Surrogate-model predictions

LaCuOS(101) (P4/nmm) with a CdTe(111)A (F-43m) overlayer
functional: ML-r²SCAN+rVV10
W<sub>sep</sub>: 0.68 J/m2

Pm-3m MgPd(100) on P63mc BeO(11-20)
functional: ML-r²SCAN+rVV10
remark: this method failed a lab check: work of separation
W<sub>sep</sub>: 1.46 J/m2

Li<sub>2</sub>Te(111) (Fm-3m) with a Nb<sub>5</sub>Se<sub>4</sub>(100) (I4/m) overlayer
functional: ML-r²SCAN+rVV10
remark: this method failed a lab check: work of separation
W<sub>sep</sub>: 0.18 J/m2

CuGaSe<sub>2</sub>(101) (I-42d) with a SrCN<sub>2</sub>(01-12) (R-3m) overlayer
functional: ML-r²SCAN+rVV10
W<sub>sep</sub>: 0.57 J/m2

P-6m2 MoP(10-10) on Fm-3m LaH2(110)
functional: ML-r²SCAN+rVV10
W<sub>sep</sub>: 2.25 J/m2

AgCl(110) (Fm-3m) with a Nb<sub>3</sub>B<sub>4</sub>(001) (Immm) overlayer
functional: ML-r²SCAN+rVV10
remark: this method failed a lab check: work of separation
W<sub>sep</sub>: 1.99 J/m2

BaCO<sub>3</sub>(100) (Pnma) with a Pt<sub>2</sub>Si(101) (I4/mmm) overlayer
functional: ML-r²SCAN+rVV10
remark: this method failed a lab check: work of separation
W<sub>sep</sub>: 0.61 J/m2

Y(0001) coating on VN(001)
functional: ML-r²SCAN+rVV10
remark: this method has passed no lab check, and failed one on pairs that react
W<sub>sep</sub>: 2.4 J/m2

Ir(110) (Fm-3m) with a Ti<sub>3</sub>Al(0001) (P6<sub>3</sub>/mmc) overlayer
functional: ML-r²SCAN+rVV10
W<sub>sep</sub>: 6.19 J/m2

YZn(100) (Pm-3m) with a W<sub>5</sub>Si<sub>3</sub>(100) (I4/mcm) overlayer
functional: ML-r²SCAN+rVV10
W<sub>sep</sub>: 3.13 J/m2

VB(010) (Cmcm) with a Pm(0001) (P6<sub>3</sub>/mmc) overlayer
functional: ML-r²SCAN+rVV10
W<sub>sep</sub>: 3.62 J/m2

Fm-3m Al(110) on R-3m BaTiF6(11-20)
functional: ML-r²SCAN+rVV10
remark: this method failed a lab check: work of separation
W<sub>sep</sub>: 0.47 J/m2

P63/mmc Hf(10-11) on Fm-3m PtIn2(110)
functional: ML-r²SCAN+rVV10
W<sub>sep</sub>: 2.99 J/m2

Fm-3m Al(111) on Pnma TiSi(001)
functional: ML-r²SCAN+rVV10
W<sub>sep</sub>: 2.36 J/m2

Rh(110) (Fm-3m) with a HfRu(110) (Pm-3m) overlayer
functional: ML-r²SCAN+rVV10
W<sub>sep</sub>: 5.18 J/m2

MoS<sub>2</sub>(0001) (P6<sub>3</sub>/mmc) with a GaP(100) (F-43m) overlayer
functional: ML-r²SCAN+rVV10
W<sub>sep</sub>: 0.3 J/m2

CuBr(111)A (F-43m) with a Cu(100) (Fm-3m) overlayer
functional: ML-r²SCAN+rVV10
remark: this method failed a lab check: work of separation
W<sub>sep</sub>: 1.2 J/m2

Sb(0001) coating on InTaO<sub>4</sub>(010)
functional: ML-r²SCAN+rVV10
remark: this method failed a lab check: a work of adhesion's change between two substrates
W<sub>sep</sub>: 0.47 J/m2

P63/mmc Ti(0001) on Fd-3m LiZn(110)
functional: ML-r²SCAN+rVV10
W<sub>sep</sub>: 2.8 J/m2

MoO<sub>3</sub>(100) (Pnma) with a Ti<sub>8</sub>C<sub>5</sub>(01-12) (R-3m) overlayer
functional: ML-r²SCAN+rVV10
remark: this method failed a lab check: work of separation
W<sub>sep</sub>: 2.73 J/m2

Cu<sub>3</sub>Au(110) (Pm-3m) with a LuPd(100) (Pm-3m) overlayer
functional: ML-r²SCAN+rVV10
W<sub>sep</sub>: 3.5 J/m2

LaGaO<sub>3</sub>(001) (Pnma) with a Sb<sub>2</sub>S<sub>3</sub>(100) (Pnma) overlayer
functional: ML-r²SCAN+rVV10
W<sub>sep</sub>: 0.39 J/m2

Fd-3m ZrW2(111) on Pa-3 PdSb2(100)
functional: ML-r²SCAN+rVV10
W<sub>sep</sub>: 3.38 J/m2

Fm-3m Cu(110) on Cmcm TiSi2(021)
functional: ML-r²SCAN+rVV10
W<sub>sep</sub>: 2.86 J/m2

Ir(100) (Fm-3m) with a RhSi(100) (P2<sub>1</sub>3) overlayer
functional: ML-r²SCAN+rVV10
W<sub>sep</sub>: 4.51 J/m2

LuRh<sub>2</sub>(100) (Fd-3m) with a Li(100) (Im-3m) overlayer
functional: ML-r²SCAN+rVV10
W<sub>sep</sub>: 2.42 J/m2

Cu<sub>2</sub>CdGeTe<sub>4</sub>(110) (I-42m) with a CrO<sub>2</sub>(100) (P4<sub>2</sub>/mnm) overlayer
functional: ML-r²SCAN+rVV10
remark: this method failed a lab check: work of separation
W<sub>sep</sub>: 1 J/m2

Zr(0001) coating on La<sub>2</sub>SiO<sub>5</sub>(100)
functional: ML-r²SCAN+rVV10
remark: this method failed a lab check: a work of adhesion's change between two substrates
W<sub>sep</sub>: 1.61 J/m2

Xe(110) (Fm-3m) with an YNi<sub>2</sub>(111) (Fd-3m) overlayer
functional: ML-r²SCAN+rVV10
remark: this method failed a lab check: work of separation
W<sub>sep</sub>: 0.22 J/m2

Fm-3m PtIn2(110) on Cmcm ScGe(001)
functional: ML-r²SCAN+rVV10
W<sub>sep</sub>: 1.73 J/m2

Al<sub>3</sub>Sc(111) coating on B-ended ReB<sub>2</sub>(0001)
functional: ML-r²SCAN+rVV10
remark: this method has passed no lab check, and failed one on pairs that react
W<sub>sep</sub>: 2.51 J/m2

Nb<sub>2</sub>C(100) (Pnma) with a ThNi<sub>2</sub>(10-11) (P6/mmm) overlayer
functional: ML-r²SCAN+rVV10
W<sub>sep</sub>: 3.73 J/m2